Estimates, from a fitted model

# ML-estimated thermal conductivity k [W/m·K]; ML-estimated formation enthalpy [eV/atom]; ML-estimated Debye temperature [K]; ML-estimated average volume per atom [Å³]
Ca1.9La0.001F1.1 | 19, -2.33, 360, 22.9
Ge0.17Pb0.83Te | 1.2, -0.32, 170, 32.2
CsSBi | 0.56, -0.81, 130, 37.3
Ho0.6Sm1.4Zr2O7 | 1.5, -3.82, 500, 13.44
Sr3La2Ti5O16 | 1.8, -3.51, 520, 12.43
Cd0.96Fe0.04Se (F-43m) | 4.2, -0.69, 180, 27.7
CsLaO2 | 1.9, -2.86, 270, 21.2
DyV2Cr10 | 19, 0.04, 460, 13.48
ZnSnP1.89As0.11 | 5.5, -0.30, 360, 22.7
CoInSi | 22, -0.23, 400, 15.72
BaCOSe | 1.9, -1.64, 180, 24.0
Sr0.26Ca0.74F2 | 4.1, -4.23, 460, 14.17
HoCoS3 | 2.4, -1.39, 330, 17.87
Ta0.4Ti0.6Se2 | 3.0, -1.08, 210, 21.9